KTa0.25Sb0.75O3/LaLuO3 on BaTiO3(001) | an ML model of a dielectric-dependent hybrid + spin-orbit coupling (remark: this method failed a lab check) | valence band offset of KTa0.25Sb0.75O3 with respect to LaLuO3: -1.07 eV
K0.5Na0.5Ta0.5Nb0.5O3/KNbO3 on Y0.5Bi0.5ScO3(001) | an ML model of a dielectric-dependent hybrid + spin-orbit coupling (remark: this method failed a lab check) | valence band offset of K0.5Na0.5Ta0.5Nb0.5O3 with respect to KNbO3: -0.08 eV
LaScO3/LaYO3 on a (001) LaInO3 substrate | an ML model of a dielectric-dependent hybrid + spin-orbit coupling (remark: this method failed a lab check) | valence band offset of LaScO3 with respect to LaYO3: 0.08 eV
β-In0.5Al1.5O3/β-Ga2O3 on a (−201) β-Al0.25In0.25Ga1.5O3 substrate | an ML model of a dielectric-dependent hybrid + spin-orbit coupling (remark: this method failed a lab check) | valence band offset of β-Al1.5In0.5O3 with respect to β-Ga2O3: -0.11 eV
KTaO3/SrZrO3 on a (001) Ba0.5Pb0.5Sn0.5Ti0.5O3 substrate | an ML model of a dielectric-dependent hybrid + spin-orbit coupling (remark: this method failed a lab check) | valence band offset of KTaO3 with respect to SrZrO3: 0.38 eV
BiGa0.25Al0.75O3/LaGaO3 on a (001) K0.5Ag0.5Ta0.75Sb0.25O3 substrate | an ML model of a dielectric-dependent hybrid + spin-orbit coupling (remark: this method failed a lab check) | valence band offset of BiAl0.75Ga0.25O3 with respect to LaGaO3: 0.75 eV
BiScO3/La0.5Y0.5Al0.5Lu0.5O3 on a (001) LaInO3 substrate | an ML model of a dielectric-dependent hybrid + spin-orbit coupling (remark: this method failed a lab check) | valence band offset of BiScO3 with respect to La0.5Y0.5Al0.5Lu0.5O3: 0.47 eV
LaScO3/SrHf0.5Zr0.5O3 on a (001) BaSnO3 substrate | an ML model of a dielectric-dependent hybrid + spin-orbit coupling (remark: this method failed a lab check) | valence band offset of LaScO3 with respect to SrZr0.5Hf0.5O3: 0.51 eV
NaNbO3/SrSn0.5Hf0.5O3 on a (001) SrTiO3 substrate | an ML model of a dielectric-dependent hybrid + spin-orbit coupling (remark: this method failed a lab check) | valence band offset of NaNbO3 with respect to SrHf0.5Sn0.5O3: 0.54 eV
NaTaO3/CeYO3 on a (001) Ba0.5Sr0.5TiO3 substrate | an ML model of a dielectric-dependent hybrid + spin-orbit coupling (remark: this method failed a lab check) | valence band offset of NaTaO3 with respect to CeYO3: -0.41 eV
β-In0.5Al1.5O3/β-Ga1.25Al0.75O3 on a (010) β-Al0.5In0.5GaO3 substrate | an ML model of a dielectric-dependent hybrid + spin-orbit coupling (remark: this method failed a lab check) | valence band offset of β-Al1.5In0.5O3 with respect to β-Al0.75Ga1.25O3: -0.30 eV
CaTiO3/La0.5Y0.5ScO3 on NdGaO3(001) | an ML model of a dielectric-dependent hybrid + spin-orbit coupling (remark: this method failed a lab check) | valence band offset of CaTiO3 with respect to La0.5Y0.5ScO3: -0.05 eV
NaTaO3/YInO3 on a (001) KTaO3 substrate | an ML model of a dielectric-dependent hybrid + spin-orbit coupling (remark: this method failed a lab check) | valence band offset of NaTaO3 with respect to YInO3: -0.22 eV
β-In0.5Al1.5O3/β-Ga1.25Al0.75O3 on a (001) β-In0.25Ga1.75O3 substrate | an ML model of a dielectric-dependent hybrid + spin-orbit coupling (remark: this method failed a lab check) | valence band offset of β-Al1.5In0.5O3 with respect to β-Al0.75Ga1.25O3: -0.26 eV
β-Al1.25In0.25Ga0.5O3/β-Ga1.5Al0.5O3 on a (−201) β-Al0.25In0.25Ga1.5O3 substrate | an ML model of a dielectric-dependent hybrid + spin-orbit coupling (remark: this method failed a lab check) | valence band offset of β-Al1.25In0.25Ga0.5O3 with respect to β-Al0.5Ga1.5O3: -0.13 eV
LaScO3/Y0.5Bi0.5ScO3 on Ba0.5Sr0.5HfO3(001) | an ML model of a dielectric-dependent hybrid + spin-orbit coupling (remark: this method failed a lab check) | valence band offset of LaScO3 with respect to Y0.5Bi0.5ScO3: -0.73 eV